Estimated by a model fitted to DFT

crystal, space group, system, theory, result
3C-carborundum, "F-43m, no. 216", "vacancy-mediated Lu diffusion on the Si sublattice, q=-1", ML-estimated r²SCAN, migration barrier 4.57 eV
baddeleyite-type hafnium dioxide, -, In_{Hf}-Be_{i} associate, ML-estimated HSE, binding energy (positive if they attract) (In_Hf(-1) + Be_i(-2) → In_Hf–Be_i(-3)) 0.07 eV